crystal & symmetry & system & functional & remark & (0/+) thermodynamic transition level above the valence band edge [eV] \\
\hline
S1 Si1 Te3 Tl2 Zn1 & Cm & point defect Mg$_{\mathrm{Tl}}$ & ML-r2SCAN with HSE06 band edges & further charges may be stable & 1.07 \\
O3 Sr1 Zn2 & Immm & vanadium on the zinc site & ML-r2SCAN with HSE06 band edges & further charges may be stable & 2.81 \\
K1 O2 Sb1 & C2/c & point defect O$_{\mathrm{K}}$ & ML-DFT-HSE06 & further charges may be stable & 0.57 \\
CdAlSbTe & R3m & Si on Al's site & ML-DFT-HSE06 & further charges may be stable & 1.60 \\
CaMgB14 & Imma & interstitial H & ML-DFT-HSE06 & further charges may be stable & 1.77 \\
Cd1 F5 In1 & C2/c & point defect V$_{\mathrm{F}}$ & ML-DFT-HSE06 & further charges may be stable & 4.88 \\
Ti3SiO8 & I-42m & interstitial Ti & ML-DD-RSH-CAM & further charges may be stable & 4.77 \\
BaTi2O5 & Pnma & Nb on Ti's site & ML-DD-RSH-CAM & further charges may be stable & 4.77 \\
CaMg2Bi2 & P-3m1 & O on Bi's site & ML-DFT-HSE06 & further charges may be stable & 0.54 \\
hafnium oxysulfide & P6$_3$mc & point defect V$_{\mathrm{O}}$ & ML-DD-RSH-CAM & further charges may be stable & 2.28 \\
SiS2 & P21/c & Zn on Si's site & ML-DFT-HSE06 & further charges may be stable & 0.58 \\
Lu6 N1 O10 P1 & Cc & point defect V$_{\mathrm{O}}$ & ML-r2SCAN with HSE06 band edges & further charges may be stable & 3.27 \\
SiSe2 & P21/c & P on Se's site & ML-r2SCAN+rVV10 with HSE06 band edges & further charges may be stable & 0.68 \\
Lu6 O12 W1 & R$\bar{3}$ & point defect Ti$_{\mathrm{Lu}}$ & ML-DFT-HSE06 & further charges may be stable & 3.35 \\
Al1 In3 O6 & Ia$\bar{3}$ & point defect O$_{\mathrm{i}}$ & ML-DFT-HSE06 & further charges may be stable & 0.76 \\
C2 Ge1 Si1 & P3m1 & point defect Al$_{\mathrm{C}}$ & ML-r2SCAN with HSE06 band edges & further charges may be stable & 1.33 \\
Al1 Ga1 Se3 & Fm$\bar{3}$m & point defect Se$_{\mathrm{Al}}$ & ML-DD-RSH-CAM & further charges may be stable & 0.85 \\
Hg2CoSbO6 & Fm-3m & F on O's site & ML-r2SCAN with HSE06 band edges & further charges may be stable & 1.78 \\
phosphorus(V) oxide & Pnma & point defect F$_{\mathrm{O}}$ & ML-DD-RSH-CAM & further charges may be stable & 6.53 \\
RbLiLa2S4 & Cmcm & Cl on S's site & ML-DFT-HSE06 & further charges may be stable & 2.83 \\
Cd2GeP4 & Pnma & O on P's site & ML-DD-RSH-CAM & further charges may be stable & 0.74 \\
Au3 P7 Sn1 & P2$_1$/m & point defect Se$_{\mathrm{P}}$ & ML-DD-RSH-CAM & further charges may be stable & 0.41 \\
Cd1 Mg1 Te2 & P3m1 & point defect Te$_{\mathrm{i}}$ & ML-DFT-HSE06 & further charges may be stable & 0.38 \\
Ba2CaAl2As4 & C2/m & La on Ba's site & ML-DD-RSH-CAM & further charges may be stable & 0.83 \\